- orthorhombic PtPd₂ZnO₆ (Cmmm): ML-r²SCAN ΔEf -0.79 eV atom⁻¹